Surrogate-model predictions

## LaMg(111) on a K3As(0001) substrate
surrogate r2SCAN+rVV10 results
remark: this method failed a lab check: work of separation
work of separation: 1.11 J/m²

## ScNbO4(010) on a MgCN2(01-12) substrate
surrogate r2SCAN+rVV10 results
work of separation: 1.04 J/m²

## Fm-3m CaF2(111) on Fm-3m TbN(100)
surrogate r2SCAN+rVV10 results
work of separation: 0.76 J/m²

## NbGa3(001) on a Ba3GeO(010) substrate
surrogate r2SCAN+rVV10 results
remark: this method failed a lab check: work of separation
work of separation: 1.04 J/m²

## SrHCl(001) on a LaOF(001) substrate
surrogate r2SCAN+rVV10 results
work of separation: 1.06 J/m²

## P63/mcm Sc5Ge3(0001) on I4/mmm MoSi2(110)
surrogate r2SCAN+rVV10 results
work of separation: 2.82 J/m²

## NiB(111) on a tetragonal YSi2(101) substrate
surrogate r2SCAN+rVV10 results
work of separation: 2.44 J/m²

## Fm-3m Pt(100) on Cmcm AgCuS(110)
surrogate r2SCAN+rVV10 results
remark: this method failed a lab check: work of separation
work of separation: 2.41 J/m²